ML estimates for materials that may not exist (not first-principles results):

ML-r2SCAN+rVV10 with HSE06 band edges gives Sb (0001) in contact with CaWO4 (112) a φBn of 1.41 eV.
ML-r2SCAN+rVV10 with HSE06 band edges predicts that Au (001) in contact with BAs (110) has a φBn of 1.48 eV.
ML-r2SCAN+rVV10 with HSE06 band edges predicts that Cu (111) in contact with LaScO3 (100) has a φBn of 2.44 eV.
ML-r2SCAN+rVV10 with HSE06 band edges gives Sc (0001) in contact with Li2CO3 (001) a φBn of 1.87 eV.
ML-r2SCAN+rVV10 with HSE06 band edges predicts that Au(001) on CeO2(110) (fluorite structure) has a φBn of 1.36 eV.
ML-r2SCAN+rVV10 with HSE06 band edges gives V (110) in contact with α-cristobalite-type SiO2 (101) a φBn of 3.17 eV.
ML-r2SCAN+rVV10 with HSE06 band edges predicts that Al (001) in contact with Li2O (111) has a φBn of 5.00 eV.
ML-r2SCAN+rVV10 with HSE06 band edges predicts that Ru (0001) in contact with LaInO3 (001) has a φBn of 1.49 eV.
ML-r2SCAN+rVV10 with HSE06 band edges predicts that Li(110) on BaWO4(101) (scheelite structure) has a φBn of 0.92 eV.
ML-r2SCAN+rVV10 with HSE06 band edges predicts that Co (0001) in contact with ThO2 (111) has a φBn of 2.36 eV.
ML-r2SCAN+rVV10 with HSE06 band edges predicts that Tl(0001) on NaTaO3(120) (orthorhombic perovskite structure) has a φBn of -0.12 eV.
ML-r2SCAN+rVV10 with HSE06 band edges predicts that Rh (111) in contact with La2O3 (0001) has a φBn of 2.63 eV.
ML-r2SCAN+rVV10 with HSE06 band edges gives Sb (0001) in contact with Zr-ended CaZrO3 (010) a φBn of 3.02 eV.
ML-r2SCAN+rVV10 with HSE06 band edges predicts that Ba (110) in contact with BaO-ended BaTiO3 (001) has a φBn of 0.02 eV.
ML-r2SCAN+rVV10 with HSE06 band edges predicts that TiN (001) in contact with SnO2 (101) has a φBn of -0.41 eV.
ML-r2SCAN+rVV10 with HSE06 band edges gives Mo (110) in contact with NaTaO3 (010) a φBn of 0.13 eV.